{"compound": "amorphous Zr0.13Te0.2Se0.67", "method": "ML-r2SCAN+rVV10", "remark": "a learned potential made the glass", "formation energy [eV/atom]": -0.28}